Neither calculated nor measured, every value below is a machine-learned model's estimate of what the named method would find. Some random noise has been added.

Next is Zn occupying one Ge site where PdGe meets Ge(001) (remark: an idealized interface), where ML-estimated r2SCAN puts the dopant segregation energy (best interface site relative to the semiconductor interior, negative if the interface is preferred) at about -0.6 eV.
Method: ML-estimated HSE06; property: binding energy of the added interstitial; structure: an extra Co atom between lattice sites bound to a single GaV defect in Si (Fd-3m) (remark: all defects neutral); value: 3.5 eV.
Within ML-estimated HSE06, the binding energy (cost of moving the two defects far apart, all species neutral) for the N_F substitutional defect and a vacancy left by a missing F atom on neighbouring sites in fluorite CaF2 comes to 2.6 eV.
For a system consisting of the Ti_i defect in the interfacial region of ZrC/Si(110) (remark: an idealized interface), the ML-estimated r2SCAN energy of segregation (dopant at the optimal interface site minus dopant in the semiconductor) is -1.6 eV.
ML-estimated r2SCAN predicts the segregation energy (negative when the best interface site is more stable than a site inside the semiconductor) for one B atom in place of a host Si atom at the interface of Si(111) with an overlayer of Ca (fcc) (remark: an idealized interface) to be about -0.1 eV.
This section concerns a single Au interstitial placed at the Yb-on-Si(001) interface (remark: an idealized interface), whose best-site segregation energy in ML-estimated r2SCAN is -4.1 eV.
For the dopant segregation energy for interstitial H where Rh (fcc) meets Ge(001) (remark: an idealized interface), the ML-estimated r2SCAN value is -1.1 eV.
For the work of separation (relaxed, with the impurity staying on whichever surface gives the lower energy) for a film of Ru(0001) on BaSO4(100) (baryte structure) with an amount of C equivalent to 0.83 ML at the interface (remark: this method failed a lab check: a work of adhesion's change between two substrates), the ML-estimated r2SCAN+rVV10 value is 0.5 J/m2.
Next is Na at an interstitial site and an interstitial N atom in adjacent positions in the Ge lattice (remark: all defects neutral), where ML-estimated HSE06 puts the pairwise binding energy at 1.2 eV.
If ML-estimated HSE06 is used for the 1NN complex of one Bi atom in place of a host Si atom with the Bi_O substitutional defect in hafnon, HfSiO4, the resulting complex binding energy (sum of the two neutral formation energies minus that of the neutral pair) is 6.3 eV.
The ML-estimated r2SCAN result for the relaxed work of separation (cost per unit area of detaching the film, with the impurity on the more favourable face) of a layer of Au(111) on a substrate of ZrO2(110) (polar orthorhombic hafnia structure) with H at a dose of 8.7e14 cm^-2 sandwiched between them (remark: not checked against measurements) is 0.6 J/m².
The ML-estimated HSE06 result for the total cluster binding energy of the dopant-decorated vacancy PAl3V in silicon (remark: all defects neutral) is 4.94 eV.
When an interface between amorphous Y0.8Al0.2O1.5 and Si(001) containing an interstitial Cu atom (remark: an idealized interface; a learned potential made the glass) is treated with ML-estimated r2SCAN, the segregation energy (energy change on moving the dopant from inside the semiconductor to its most stable interface site) is -0.3 eV.
The full dissociation energy (cost of separating the cluster into a vacancy and individual dopants, all neutral) for a complex of one vacancy and three Bi and one Ga on adjoining lattice sites in Ge, according to ML-estimated HSE06, is about 5.3 eV.
For a system consisting of the Sn(100)-on-Ga-ended 211 MAX-type Ti2GaC(0001) interface carrying 10.3 atoms/nm² of S (remark: this method has passed no lab check, and failed one on pairs that react), the ML-estimated r2SCAN+rVV10 relaxed work of separation (cost per unit area of detaching the film, with the impurity on the more favourable face) is 0.8 J/m2.
The ML-estimated HSE06 data give the interstitial-to-cluster binding energy for a monovacancy with four Al substituted in its first shell in Si (Fd-3m) after capturing a single vanadium interstitial (remark: all defects neutral) as about 2.0 eV.
If you need the binding energy (neutral pair relative to its separate neutral parts, positive if bound) for As on the N sublattice paired with B at an interstitial site at nearest-neighbour distance in bulk hexagonal BN, ML-estimated HSE06 gives 2.4 eV.
